Formula; Symmetry; Case; Functional; Ionization energy [eV]
La3 O6 Rh1; Ia-3; (111) facet; ML-r2SCAN meta-GGA; 3.79
Ca1 N22 Nb3 Si6 Ta5; Pca2_1; (100) facet; ML-r2SCAN meta-GGA; 5.19